Ca3In2P4 (Cc) was studied in ML-r2SCAN and r2SCAN+rVV10, where its sub-bandgap reflectance equals 0.240.
Hf3Al3As2P (P-1) was studied in ML-DFT-r2SCAN, where its imaginary part of the interband dielectric function at 2 eV equals 21.2.
Within ML-r2SCAN with HSE06's shift, amorphous W58Al25In17 oxide (remark: a learned potential made the glass; this method failed a lab check) is found to have a refractive index at 633 nm of 1.827.
GaCoCu2 (P4/mmm) was studied in ML-DFT-r2SCAN, where its electron spin polarisation at ε_F equals -6 %.